# Surrogate-model predictions for possibly hypothetical materials

According to ML-HSE06 with spin–orbit coupling, AlAs/In0.5Al0.5As0.8125Sb0.1875, (110) orientation, at the in-plane lattice constant of In0.5Al0.5As0.625P0.375 (remark: this method failed a lab check) has a band offset CBM(In0.5Al0.5As0.8125Sb0.1875) − CBM(AlAs) of -0.2 eV.
At the ML-r2SCAN meta-GGA level, Mg8ZrPb7N16 in R-3m shows a compression modulus of 153 GPa.
According to ML-DD-RSH-CAM, the point defect Sb_Sn in As4GeSnZn2 in I-4, No. 82 (remark: further charges may be stable) has a trap level E_t − E_v (0/+) of 1.0 eV.
At the ML-r2SCAN meta-GGA level, amorphous Y44Al29Sr20Ti7 oxide (remark: a learned potential made the glass) shows a predicted band gap E_g including band-tail states of 3.7 eV.
At the ML-r²SCAN with HSE06's shift level, glassy SiAsSe (atomic ratio Si:As:Se = 58:18:24) (remark: a learned potential made the glass; this method failed a lab check) shows a predicted Tauc gap of 1.5 eV.
At the ML-r2SCAN meta-GGA level, the ScGa/Si(110) interface, with Ge segregated at the interface shows an interface energy of 0.1 J m⁻².
At the ML-r²SCAN+rVV10 level, Br4K8SSe in Amm2, No. 38 shows a conduction-band effective mass of 0.4 m₀.
According to ML-r²SCAN+rVV10, TlSrSI in R3m has a m_h of 0.8 m₀.
According to ML-r²SCAN with HSE06 band edges, the point defect v_Ti in LiLuO6Ti2 in Pmc2_1, No. 26 (remark: further charges may be stable) has a trap level E_t − E_v (0/+) of 1.5 eV.
According to ML-r²SCAN+rVV10, C16H16N2O5Zn in P-1, No. 2 has a conduction-band effective mass of 8 m₀.
According to ML-r²SCAN+rVV10, the interface between Hf(0001) and rock salt-structured KBr(001) (remark: this method failed a lab check) has a separation work of 0.5 J m⁻².
According to ML-r2SCAN meta-GGA, glassy GeP (atomic ratio Ge:P = 54:46) (remark: a learned potential made the glass) has an energy of formation from the elements of 0.1 eV/atom.
According to ML-r²SCAN+rVV10, glassy GeSiSe (atomic ratio Ge:Si:Se = 17:29:54) (remark: a learned potential made the glass) has a tensile modulus of 24 GPa.
According to ML-r²SCAN+rVV10 with HSE06 band edges, 1L SnS contacted by Re(10-10) (remark: this method failed a lab check) has a Schottky barrier Φ_n of 0.6 eV.
According to ML-r2SCAN meta-GGA, Ba3N2S in P-3m1 has a predicted bandgap of 0.4 eV.
At the ML-r2SCAN meta-GGA level, Rh2Ni2Si3 in C2/m shows a heat of formation of -0.6 eV/atom.
According to ML-r²SCAN+rVV10 with HSE06 band edges, a film of rhombohedral LaAlO3(10-14) on rhombohedral InSe(0001) has a band offset VBM(LaAlO3) − VBM(InSe) of -1.8 eV.
At the ML-r2SCAN meta-GGA level, amorphous S7Sb73Y20 (remark: a learned potential made the glass) shows a dielectric constant κ (static) of 31.
According to ML-r²SCAN with HSE06 band edges, the RuSb/AlGaAs2(110) interface (remark: this method failed a lab check) has a Schottky barrier Φ_n of 1.0 eV.
At the ML-r2SCAN meta-GGA level, Al2GaO4 in C2, No. 5 (at T = 300 K) shows an isotopically pure lattice thermal conductivity of 10 W m⁻¹ K⁻¹.
At the ML-r2SCAN meta-GGA level, a (110)-oriented surface of AlInSe4Zn in I-4, No. 82 shows a surface energy σ of 0.6 J m⁻².
According to ML-r2SCAN meta-GGA, Tl2CeCu2S4 in C2/m has a m_h of 1.7 m₀.
At the ML-r2SCAN meta-GGA level, IrO12Y6 in R-3, No. 148 (remark: without LO-TO splitting) shows a highest-frequency Γ mode without LO–TO splitting of 713 cm^-1.
At the ML-r²SCAN+rVV10 level, amorphous Si56In22Se22 (remark: a learned potential made the glass) shows a tensile modulus of 62 GPa.